amorphous SiO2/HfO2 interface modified by an oxide layer of 50 at.% Nb and 50 at.% Ra on a cation basis / ML-r²SCAN (remark: a learned potential made the glass; this method failed a lab check; the HfO2 is largely crystalline) / threshold shift: -0.77 V
amorphous SiO2/HfO2 interface modified by an oxide layer of 50 at.% C and 50 at.% Y on a cation basis / ML-r²SCAN (remark: a learned potential made the glass; this method failed a lab check; the HfO2 is largely crystalline) / threshold shift: -0.42 V
amorphous SiO2/HfO2 with an oxide layer of 75% Ta and 25% La / ML-r²SCAN (remark: a learned potential made the glass; this method failed a lab check; the HfO2 is largely crystalline) / threshold shift: -0.26 V
amorphous SiO2/HfO2 with an oxide layer of 50% Eu and 50% Lu / ML-r²SCAN (remark: a learned potential made the glass; this method failed a lab check; the HfO2 is largely crystalline) / threshold shift: -0.35 V
amorphous SiO2/HfO2 interface modified by an oxide layer of 75 at.% W and 25 at.% Ta on a cation basis / ML-r²SCAN (remark: a learned potential made the glass; this method failed a lab check; the HfO2 is largely crystalline) / threshold shift: -0.22 V
TiO_x-inserted amorphous SiO2/HfO2 at a cation dose of 10.9×10¹⁴ cm⁻² / ML-r²SCAN (remark: a learned potential made the glass; this method failed a lab check; the HfO2 is largely crystalline) / threshold shift: -0.09 V
amorphous SiO2/HfO2 interface modified by an oxide layer of 50 at.% Ba and 50 at.% Rb on a cation basis / ML-r²SCAN (remark: a learned potential made the glass; this method failed a lab check; the HfO2 is largely crystalline) / threshold shift: -1.80 V
amorphous SiO2/HfO2 with an oxide layer of 75% Tb and 25% Po / ML-r²SCAN (remark: a learned potential made the glass; this method failed a lab check; the HfO2 is largely crystalline) / threshold shift: -0.70 V
amorphous SiO2/HfO2 interface modified by an oxide layer of 75 at.% Na and 25 at.% Ge on a cation basis / ML-r²SCAN (remark: a learned potential made the glass; this method failed a lab check; the HfO2 is largely crystalline) / threshold shift: -1.22 V
amorphous SiO2/HfO2 interface modified by an oxide layer of 75 at.% Ba and 25 at.% La on a cation basis / ML-r²SCAN (remark: a learned potential made the glass; this method failed a lab check; the HfO2 is largely crystalline) / threshold shift: -1.21 V
amorphous SiO2/HfO2 gate stack with 10.9×10¹⁴ cations/cm² in its 50% Ba–50% Tl oxide dipole layer / ML-r²SCAN (remark: a learned potential made the glass; this method failed a lab check; the HfO2 is largely crystalline) / threshold shift: -1.28 V
amorphous SiO2/HfO2 interface modified by an oxide layer of 75 at.% Ga and 25 at.% B on a cation basis / ML-r²SCAN (remark: a learned potential made the glass; this method failed a lab check; the HfO2 is largely crystalline) / threshold shift: 0.10 V
amorphous SiO2/HfO2 with an oxide layer of 75% Ac and 25% Th / ML-r²SCAN (remark: a learned potential made the glass; this method failed a lab check; the HfO2 is largely crystalline) / threshold shift: -0.55 V
amorphous SiO2/HfO2 interface modified by an oxide layer of 75 at.% Tl and 25 at.% Ti on a cation basis / ML-r²SCAN (remark: a learned potential made the glass; this method failed a lab check; the HfO2 is largely crystalline) / threshold shift: -0.99 V
SmO_x-inserted amorphous SiO2/HfO2 at a cation dose of 3.6×10¹⁴ cm⁻² / ML-r²SCAN (remark: a learned potential made the glass; this method failed a lab check; the HfO2 is largely crystalline) / threshold shift: -0.49 V
amorphous SiO2/HfO2 interface modified by an oxide layer of 75 at.% B and 25 at.% Mg on a cation basis / ML-r²SCAN (remark: a learned potential made the glass; this method failed a lab check; the HfO2 is largely crystalline) / threshold shift: -0.27 V